Surrogate-model predictions

When the Si$_{\mathrm{Hf}}$-Mn$_{\mathrm{i}}$ associate in polar orthorhombic HfO$_2$ (Pca2$_1$) is calculated with ML-predicted hybrid DFT (HSE06) (remark: shallow levels aren't counted), the transition level above valence band (0/-1) is 4.5 eV.